# Learned estimates of DFT results (not first-principles results)

Compound & Space group & Case & Theory & Remark & Energy of defect formation with the Fermi level at the gap centre [eV] \\
\hline
monoclinic Sr$_{5}$O$_{8}$ & C2/m & substitutional sulfur impurity at the oxygen site, optimal growth conditions for forming the defect & ML-r2SCAN+rVV10 with HSE06 band edges & further charges may be stable & 2.92 \\
Zr3TiO8 & I-42m & interstitial O, in the growth that favours it most & ML-r2SCAN with HSE06 band edges & further charges may be stable & 2.38 \\